{"formula": "Hg0.5625Mg0.4375S0.625Se0.375/AlGaSb (Al fraction 0.25) on a (001) GaAs substrate", "xc": "ML-HSE06 + spin-orbit coupling", "remark": "this method failed a lab check", "valence band offset of Hg0.5625Mg0.4375S0.625Se0.375 with respect to Al0.25Ga0.75Sb [eV]": -1.81}
{"formula": "Si0.875Sn0.125/Si0.71875Ge0.28125 on GaAs(001)", "xc": "ML-HSE06 + spin-orbit coupling", "remark": "this method failed a lab check", "valence band offset of Si0.875Sn0.125 with respect to Si0.71875Ge0.28125 [eV]": 0.01}
{"formula": "InAlAs (In fraction 0.875)/InGaAs (In fraction 0.5) on a (001) InAs substrate", "xc": "ML-HSE06 + spin-orbit coupling", "remark": "this method failed a lab check", "valence band offset of In0.875Al0.125As with respect to In0.5Ga0.5As [eV]": -0.20}
{"formula": "In0.25Ga0.75As0.9375P0.0625/In0.8125Al0.1875As0.125P0.875 on GaAs(110)", "xc": "ML-HSE06 + spin-orbit coupling", "remark": "this method failed a lab check", "valence band offset of In0.25Ga0.75As0.9375P0.0625 with respect to In0.8125Al0.1875As0.125P0.875 [eV]": 0.40}
{"formula": "AlGaN (Al fraction 0.125)/InAlN (In fraction 0.25) on a (0001) Al0.8125Ga0.1875N substrate", "xc": "ML-HSE06 + spin-orbit coupling", "remark": "this method failed a lab check", "valence band offset of Al0.125Ga0.875N with respect to In0.25Al0.75N [eV]": 0.05}
{"formula": "GaAsSb (Sb fraction 0.5625)/InAs on a (001) GaP substrate", "xc": "ML-HSE06 + spin-orbit coupling", "remark": "this method failed a lab check", "valence band offset of GaAs0.4375Sb0.5625 with respect to InAs [eV]": 0.41}
{"formula": "SiGe (Ge fraction 0.46875)/Ge on a (110) Si0.625Ge0.375 substrate", "xc": "ML-HSE06 + spin-orbit coupling", "remark": "this method failed a lab check", "valence band offset of Si0.53125Ge0.46875 with respect to Ge [eV]": -0.57}
{"formula": "Ge0.875Sn0.125/Si0.5Ge0.5 on GaAs(001)", "xc": "ML-HSE06 + spin-orbit coupling", "remark": "this method failed a lab check", "valence band offset of Ge0.875Sn0.125 with respect to Si0.5Ge0.5 [eV]": 0.61}
{"formula": "Ge/ZnSSe (Se fraction 0.3125) on a (001) GaAs substrate", "xc": "ML-HSE06 + spin-orbit coupling", "remark": "this method failed a lab check", "valence band offset of Ge with respect to ZnS0.6875Se0.3125 [eV]": 1.73}
{"formula": "Al0.75Ga0.25As0.5P0.5/In0.0625Al0.3125Ga0.625P on In0.125Ga0.875As(001)", "xc": "ML-HSE06 + spin-orbit coupling", "remark": "this method failed a lab check", "valence band offset of Al0.75Ga0.25As0.5P0.5 with respect to In0.0625Al0.3125Ga0.625P [eV]": -0.10}
{"formula": "InAlAs (In fraction 0.75)/Al0.6875Ga0.3125As0.5Sb0.5 on a (001) InP substrate", "xc": "ML-HSE06 + spin-orbit coupling", "remark": "this method failed a lab check", "valence band offset of In0.75Al0.25As with respect to Al0.6875Ga0.3125As0.5Sb0.5 [eV]": -0.17}
{"formula": "GaP/GaAs0.125P0.5625Sb0.3125 on a (110) Al0.6875Ga0.3125P substrate", "xc": "ML-HSE06 + spin-orbit coupling", "remark": "this method failed a lab check", "valence band offset of GaP with respect to GaAs0.125P0.5625Sb0.3125 [eV]": -0.99}
{"formula": "In0.625Ga0.375As/In0.5Al0.5As0.625Sb0.375 on Al0.5Ga0.5As(110)", "xc": "ML-HSE06 + spin-orbit coupling", "remark": "this method failed a lab check", "valence band offset of In0.625Ga0.375As with respect to In0.5Al0.5As0.625Sb0.375 [eV]": -0.27}
{"formula": "Ge/In0.75Ga0.25P on InP(001)", "xc": "ML-HSE06 + spin-orbit coupling", "remark": "this method failed a lab check", "valence band offset of Ge with respect to In0.75Ga0.25P [eV]": 0.97}
{"formula": "GaAs/HgZnS (Hg fraction 0.375) on a (110) Ge substrate", "xc": "ML-HSE06 + spin-orbit coupling", "remark": "this method failed a lab check", "valence band offset of GaAs with respect to Hg0.375Zn0.625S [eV]": 1.07}
{"formula": "GaSb/Al0.1875Ga0.8125As0.125Sb0.875 on a (001) GaSb substrate", "xc": "ML-HSE06 + spin-orbit coupling", "remark": "this method failed a lab check", "valence band offset of GaSb with respect to Al0.1875Ga0.8125As0.125Sb0.875 [eV]": 0.11}